Machine-learning estimates, not calculations

{"formula": "alpha-Al₂O₃", "case": "germanium dopant on an aluminum site complexed with a scandium dopant on an aluminum site (Ge_Al–Sc_Al)", "xc": "ML-estimated HSE06 hybrid DFT", "association energy (isolated defects minus complex) for Fermi level at the conduction band minimum [eV]": 0.65}
{"formula": "zinc-blende ZnSe", "sg": "F-43m, #216", "case": "carbon dopant on a zinc site complexed with a chromium interstitial (C_Zn–Crᵢ)", "xc": "surrogate HSE06 hybrid DFT", "association energy (isolated defects minus complex) for C_Zn (q = 0) + Crᵢ (q = 0) → (C_Zn-Crᵢ) (q = 0) [eV]": 1.62}
{"formula": "InGaZnO₄", "sg": "P2/m, #10", "case": "gallium-on-zinc antisite complexed with a beryllium interstitial (Ga_Zn–Beᵢ), an ordered alloy", "xc": "ML-estimated HSE06 hybrid DFT", "association energy (isolated defects minus complex) for Fermi level in the middle of the gap [eV]": -1.02}
{"formula": "zircon (ZrSiO₄)", "case": "copper dopant on a silicon site complexed with a hydrogen interstitial (Cu_Si–Hᵢ)", "xc": "ML-estimated HSE06 hybrid DFT", "association energy (isolated defects minus complex) for Cu_Si (q = -2) + Hᵢ (q = +1) → (Cu_Si-Hᵢ) (q = -1) [eV]": 1.71}